Estimated by a model fitted to DFT

Task: estimate the estimated hybrid DFT (HSE06) result for Zn on Ga's site next to interstitial Cu in zinc-blende GaAs in F-43m.
Answer: binding energy (positive if they attract) (Zn_Ga(-1) + Cu_i(+1) → Zn_Ga–Cu_i(0)) 0.51 eV

Q: What does estimated hybrid DFT (HSE06) give for Cl on O's site next to Ta on Zn's site in wurtzite ZnO in P63mc?
A: The binding energy (positive if they attract) (Cl_O(+1) + Ta_Zn(+1) → Cl_O–Ta_Zn(+2)) is -0.73 eV.

Q: What does ML-DFT (r2SCAN) give for vacancy-assisted diffusion of substitutional Na on Co sites in hcp Co in P63/mmc?
A: The migration barrier is 1.21 eV.

Task: estimate the estimated hybrid DFT (HSE06) result for O-site P neighboring Be in an interstitial position (P_O–Be_i) in ferroelectric orthorhombic HfO2.
Answer: binding energy (positive if they attract) (P_O(+3) + Be_i(+2) → P_O–Be_i(+5)) -0.58 eV

Q: What does ML-predicted hybrid DFT (HSE06) give for Si on O's site next to Ti on In's site in bixbyite In2O3 in Ia-3 (remark: shallow levels aren't counted)?
A: The transition level above valence band (+1/0) is 2.19 eV.

Q: What does ML-estimated hybrid DFT (HSE06) give for Al-site Nb neighboring Al-site Ti (Nb_Al–Ti_Al) in alpha-Al2O3 in #167 (remark: shallow levels aren't counted)?
A: The transition level above valence band (-2/-3) is 8 eV.

Q: What does estimated hybrid DFT (HSE06) give for As on a lattice site neighboring Cu in an interstitial position (As_Si–Cu_i) in c-Si (remark: shallow levels aren't counted)?
A: The transition level above valence band (+2/+1) is 0.57 eV.

Q: What does ML-predicted DFT (r2SCAN) give for V_O-mediated Te_O diffusion in rutile GeO2 (charge state 0)?
A: The migration barrier is 3.85 eV.

Q: What does ML-estimated hybrid DFT (HSE06) give for Zn-site Be neighboring Se-site N (Be_Zn–N_Se) in zinc blende SeZn?
A: The binding energy (positive if they attract) (Be_Zn(0) + N_Se(-1) → Be_Zn–N_Se(-1)) is 0.02 eV.

Q: What does estimated hybrid DFT (HSE06) give for C on O's site next to N on O's site in rutile TiO2 in P42/mnm?
A: The binding energy (positive if they attract) (Fermi level at mid-gap) is 1.5 eV.

Q: What does surrogate hybrid DFT (HSE06) give for Ga-site C neighboring O-site N (C_Ga–N_O) in β-Ga2O3?
A: The binding energy (positive if they attract) (C_Ga(+1) + N_O(+3) → C_Ga–N_O(+4)) is 1.48 eV.

Task: estimate the estimated DFT (r2SCAN) result for Cl_i diffusion in zircon-type O4SiZr (charge state +3).
Answer: migration barrier 1.07 eV

Q: What does surrogate DFT (r2SCAN) give for Nb migration by the interstitial mechanism in GaN in P63mc (wurtzite, charge +1)?
A: The migration barrier is 1.48 eV.

Task: estimate the ML-estimated hybrid DFT (HSE06) result for a boron-on-copper substitution neighboring a chlorine-on-oxygen substitution in cuprite Cu2O.
Answer: binding energy (positive if they attract) (Fermi level at mid-gap) 0.95 eV

Q: What does surrogate hybrid DFT (HSE06) give for Zr-site Be neighboring Zr-site Ga (Be_Zr–Ga_Zr) in monoclinic O2Zr in #14?
A: The binding energy (positive if they attract) (Be_Zr(+1) + Ga_Zr(0) → Be_Zr–Ga_Zr(+1)) is 1.24 eV.

Task: estimate the surrogate hybrid DFT (HSE06) result for P-site I neighboring Ga-site Nb (I_P–Nb_Ga) in zinc blende GaP (remark: shallow levels aren't counted).
Answer: transition level above valence band (+2/+1) 1.34 eV

Q: What does ML-hybrid DFT (HSE06) give for Ga-site Mg neighboring Ga-site Si (Mg_Ga–Si_Ga) in CuAu-I ordered In0.5Ga0.5As (an ordered alloy)?
A: The binding energy (positive if they attract) (Fermi level at the conduction band's bottom) is 0.29 eV.

Task: estimate the ML-predicted hybrid DFT (HSE06) result for Si on Ge's site next to vanadium (V, which isn't a vacancy) on Ge's site in diamond-cubic Ge in Fd-3m.
Answer: binding energy (positive if they attract) (Si_Ge(0) + vanadium_Ge(-1) → Si_Ge–vanadium_Ge(-1)) -0.01 eV

Q: What does ML-hybrid DFT (HSE06) give for Al-site Li neighboring Al-site Sb (Li_Al–Sb_Al) in w-AlN?
A: The binding energy (positive if they attract) (Li_Al(0) + Sb_Al(+2) → Li_Al–Sb_Al(+2)) is 0.54 eV.

Task: estimate the estimated hybrid DFT (HSE06) result for In-site Sb neighboring In-site Zn (Sb_In–Zn_In) in zinc blende InP (remark: shallow levels aren't counted).
Answer: transition level above valence band (+1/0) 1.1 eV

Task: estimate the ML-predicted hybrid DFT (HSE06) result for P_i diffusion in 3C-CSi (charge state +1).
Answer: migration barrier 2.02 eV

Task: estimate the estimated hybrid DFT (HSE06) result for Si-site K neighboring Si-site Zr (K_Si–Zr_Si) in beta-N4Si3.
Answer: binding energy (positive if they attract) (Fermi level at the conduction band's bottom) -1.52 eV

Q: What does estimated hybrid DFT (HSE06) give for Ca on Zn's site next to interstitial N in ZnTe in F-43m?
A: The binding energy (positive if they attract) (Ca_Zn(0) + N_i(+1) → Ca_Zn–N_i(+1)) is 0.34 eV.

Q: What does surrogate hybrid DFT (HSE06) give for Zn-site Ca neighboring Be in an interstitial position (Ca_Zn–Be_i) in zinc blende SZn?
A: The binding energy (positive if they attract) (Fermi level at mid-gap) is 0.28 eV.